Values estimated by a neural network for known or invented materials (not first-principles results).

ML-r²SCAN gives the (001) facet of K8RbMo6TcF32 [P-1, No. 2] a valence band maximum below the vacuum level of 4.16 eV. ML-r²SCAN gives a (112)-oriented AlBa$_3$O$_4$F surface [I4/mcm] a valence band maximum below the vacuum level of 3.01 eV. ML-r2SCAN+rVV10 gives the (1-10) surface of PbTe8Se7O32 [P1] a valence band maximum below the vacuum level of 6.51 eV. ML-r2SCAN+U+rVV10 gives a (110)-oriented Co$_2$BaO$_4$ surface [Pmmn] a valence band maximum below the vacuum level of 3.76 eV. ML-r²SCAN predicts that a (116)-oriented SnLi$_2$N$_2$ surface [I-42d] has a valence band maximum below the vacuum level of 4.15 eV. ML-r²SCAN gives the (10-2) surface of Ge2O3 [C2/c] a valence band maximum below the vacuum level of 6.18 eV. ML-r2SCAN+D4 gives the (001) surface of Ge4O3S [P-1] a valence band maximum below the vacuum level of 5.20 eV. ML-r²SCAN gives a (100)-oriented Ni$_2$HfCaSb$_2$ surface [P-4m2] a valence band maximum below the vacuum level of 3.65 eV. ML-r²SCAN predicts that a (10-10)-oriented Ag$_{14}$Li$_3$IBr$_{18}$ surface [P31m] has a valence band maximum below the vacuum level of 6.11 eV. ML-r2SCAN+rVV10 gives a (102)-oriented K$_{16}$SeCl$_7$O$_7$F surface [I-42m] a valence band maximum below the vacuum level of 2.83 eV. ML-r²SCAN gives a (110)-oriented AlAgSeS surface [Cc] a valence band maximum below the vacuum level of 6.05 eV. ML-r²SCAN gives a (011)-oriented rubidium peroxide surface [Immm] a valence band maximum below the vacuum level of 1.68 eV. ML-r2SCAN+U predicts that a (011)-oriented manganese carbonate surface [P2/c] has a valence band maximum below the vacuum level of 6.06 eV. ML-r2SCAN+rVV10 predicts that the (010) surface of AgYAlTe3 [Cm] has a valence band maximum below the vacuum level of 4.86 eV. ML-r2SCAN+rVV10 gives a (103)-oriented SnZn$_2$Se$_4$ surface [I-42m] a valence band maximum below the vacuum level of 5.95 eV. ML-r2SCAN+U predicts that a (211)-oriented HoGdO$_3$ surface [Pnma] (remark: 4f levels left out) has a valence band maximum below the vacuum level of 5.70 eV. ML-r²SCAN gives a (112)-oriented SnP$_4$O$_{11}$ surface [Cmce] a valence band maximum below the vacuum level of 7.07 eV. ML-r²SCAN predicts that the (0001) surface of Ba4Al2Si2O11 [R-3c] has a valence band maximum below the vacuum level of 4.30 eV. ML-r²SCAN predicts that a (11-20)-oriented BrClF$_6$ surface [R-3] has a valence band maximum below the vacuum level of 8.88 eV. ML-r2SCAN+U predicts that the (11-26) surface of V3O3(PO4) [R3m] has a valence band maximum below the vacuum level of 5.28 eV. ML-r2SCAN+rVV10 gives the (02-21) surface of AlSF [R3m] a valence band maximum below the vacuum level of 7.11 eV. ML-r2SCAN+rVV10 gives the (130) surface of BaPb2Se3 [Immm] a valence band maximum below the vacuum level of 4.48 eV. ML-r²SCAN predicts that the (011) surface of Y2Si2O7 [P21/c] has a valence band maximum below the vacuum level of 6.03 eV. ML-r²SCAN gives a (10-14)-oriented sodium tetratitanate surface [P-3c1] a valence band maximum below the vacuum level of 6.75 eV.